Machine-learning estimates, not calculations

Task: estimate the surrogate r²SCAN+rVV10 result for P63/mmc Sc2O2S(0001) on Fm-3m LaP(100).
Answer: W_sep 0.73 J/m^2

Q: What does surrogate r²SCAN+rVV10 give for Fm-3m Al(111) on P42/mbc SeO2(100) (remark: this method failed a lab check: work of separation)?
A: The W_sep is 2.03 J/m^2.

Task: estimate the surrogate r²SCAN+rVV10 result for the Ta(110)/V-terminated V2AlC(0001) (211 MAX structure) interface (remark: this method has passed no lab check, and failed one on pairs that react).
Answer: W_sep 5.21 J/m^2

Q: What does surrogate r²SCAN+rVV10 give for Pm-3m NbIr3(100) on I4/mmm Sr2ZnN2(001) (remark: this method failed a lab check: work of separation)?
A: The W_sep is 3.23 J/m^2.

Q: What does surrogate r²SCAN+rVV10 give for F-43m VFeSb(110) on Fm-3m CaO(100)?
A: The W_sep is 0.8 J/m^2.

Task: estimate the surrogate r²SCAN+rVV10 result for P4/nmm CuMnAs(001) on Pm-3m TmIn3(100).
Answer: W_sep 2.54 J/m^2

Q: What does surrogate r²SCAN+rVV10 give for Pnma Ir2Si(010) on Pmmn Cu3Ge(100)?
A: The W_sep is 3.28 J/m^2.

Q: What does surrogate r²SCAN+rVV10 give for fcc Cu(110)/hexagonal Sr(0001)?
A: The W_sep is 2.22 J/m^2.